Surrogate-model predictions

Q: What does ML-HSE06 give for molybdenum at the gallium position neighboring nitrogen at the oxygen position (Mo_Ga–N_O) in beta-Ga₂O₃ (space group #12)?
A: The pair binding energy (energy released on pairing) for (Mo_Ga–N_O)⁰ from Mo_Ga⁺¹ + N_O⁻¹ is 0.84 eV.

Q: What does surrogate HSE06 give for gallium at the tungsten position neighboring magnesium at the tungsten position (Ga_W–Mg_W) in tungstenite (WS₂) (space group #194)?
A: The pair binding energy (energy released on pairing) for (Ga_W–Mg_W)⁻³ from Ga_W⁻¹ + Mg_W⁻² is -0.3 eV.

Task: estimate the ML-HSE06 result for La on B's site next to Ni on B's site in BN (space group F-43m).
Answer: pair binding energy (energy released on pairing) for Fermi level at the valence band maximum 0.79 eV

Q: What does ML-estimated HSE06 give for a chlorine interstitial neighboring an iron interstitial (Clᵢ–Feᵢ) in GaN?
A: The pair binding energy (energy released on pairing) for Fermi level in the middle of the gap is 0.07 eV.